Surrogate-model predictions

compound; symmetry; case; method; result
wurtzite GaN; -; interstitial Ni atom in the first coordination shell of the As-on-Ga substitution; ML-predicted HSE06; binding energy, neutral complex from neutral partners 0.71 eV
monoclinic HfO2; -; interstitial Be next to interstitial O; surrogate HSE06; binding energy at E_F = the host's own trapped hole's level -1.17 eV
zinc-blende ZnS; -; Hf on Zn's site next to Ta on Zn's site; estimated HSE06; binding energy of the neutral pair 0.6 eV
A-type La2O3; -; Zr on the La sublattice and Ca on the La sublattice on neighbouring sites; ML-HSE06; charge-neutral pair binding energy 4.47 eV
c-In2O3; -; complex of the Ni interstitial and the O monovacancy at nearest-neighbour separation; ML-estimated HSE06; neutral binding energy 0.74 eV
InGaZnO4; P2/m; 1NN complex of the Ga-on-Zn substitution with Ge at a site normally held by Zn, an ordered alloy; ML-HSE06; binding energy of the complex formed via Ga_Zn(+1) + Ge_Zn(+2) → Ga_Zn–Ge_Zn(+3) -0.71 eV
zinc-blende ZnSe; F-43m; nearest-neighbor pair of tin substituting for zinc and indium on the zinc site; ML-predicted HSE06; neutral complex dissociation energy 0.17 eV
θ-Al2O3; -; iron in place of one aluminum atom paired with silicon in place of one oxygen atom; ML-HSE06; binding energy (positive if they attract) (Fe_Al(+1) + Si_O(+4) → Fe_Al–Si_O(+5)) 0.44 eV
CuAu-type InGaAs2; -; complex of a silicon atom occupying an indium site and interstitial nickel, an ordered alloy; ML-predicted HSE06; binding energy (positive if they attract) (between neutral defects) 0.14 eV
AlN; -; vanadium interstitial adjacent to a Mg dopant on an Al site; estimated HSE06; E_bind (Mg_{Al}⁻¹ + vanadiumᵢ⁺¹ → (Mg_{Al}–vanadiumᵢ)⁰, energy released on pairing) 0.89 eV
quartz (SiO2); P3221; Mg-on-Si substitution as a nearest neighbour of the Ba_Si substitutional defect; ML-estimated HSE06; binding energy when E_F lies at mid-gap 0.58 eV
β-Ga2O3; -; Cu at an interstitial site with one C atom in place of a host Ga atom as its nearest neighbour; ML-HSE06; energy lowering upon pairing, C_Ga(+1) + Cu_i(+2) → C_Ga–Cu_i(+3) 0.4 eV
zinc-blende SiGe; F-43m; Al on Si's site next to C on Si's site, an ordered alloy; ML-HSE06; equilibrium binding energy at the conduction band's bottom 0.08 eV
silicon; -; single Co interstitial with one Ni atom in an interstitial position as its nearest neighbour; ML-predicted HSE06; Fermi-level-dependent binding energy at mid-gap 0.11 eV
HfSiO4 (hafnium orthosilicate); I41/amd; vanadium interstitial defect paired with an yttrium substitutional on hafnium; ML-predicted HSE06; Eb (positive means attraction) for Y_Hf⁻¹ + vanadium_i⁺¹ → (Y_Hf–vanadium_i)⁰ 0.65 eV
α-quartz GeO2; P3121; complex of a single Hf atom replacing Ge and Zn on the Ge sublattice at nearest-neighbour separation; estimated HSE06; binding energy of the neutral pair 0.67 eV
Si2N2O; Cmc21; Se on O's site next to W on Si's site; ML-estimated HSE06; Fermi-level-dependent binding energy at the conduction band's bottom 0.63 eV
diamond-cubic Ge; Fd-3m; La on Ge's site next to vanadium (V, which isn't a vacancy) on Ge's site; ML-estimated DFT-HSE06; binding energy (positive if they attract) (Fermi level at the conduction band's bottom) 0.17 eV
beta-Si3N4; P63/m; complex of boron on the silicon site and a missing silicon atom; ML-HSE06; complex binding energy, B_Si(0) + v_Si(0) → B_Si–v_Si(0) 1.29 eV
4H-SiC; P63mc; Be on Si's site next to vanadium (V, which isn't a vacancy) on Si's site; ML-estimated HSE06; association energy for Be_Si^{2-} + vanadium_Si^{0} → (Be_Si-vanadium_Si)^{2-} (energy cost of separating the pair) 0.31 eV
α-SnO; P4/nmm; In-on-Sn substitution directly beside As occupying one O site; surrogate HSE06; binding energy of the neutral pair 0.48 eV
3C-GaP; -; Li substituting for Ga paired with a V_P vacancy; estimated HSE06; binding energy associated with Li_Ga(0) + v_P(+1) → Li_Ga–v_P(+1) 2.42 eV
zircon, ZrSiO4; -; substitutional Sn on the Zr site paired with an empty Zr lattice site at nearest-neighbour distance; ML-predicted HSE06; binding energy (positive if they attract) (Sn_Zr(0) + v_Zr(0) → Sn_Zr–v_Zr(0)) 0.06 eV
MgO; Fm-3m; nearest-neighbor pair of a beryllium atom at an interstitial site and substitutional boron on the magnesium sublattice; ML-predicted HSE06; energy lowering upon pairing, B_Mg(-1) + Be_i(0) → B_Mg–Be_i(-1) 3.53 eV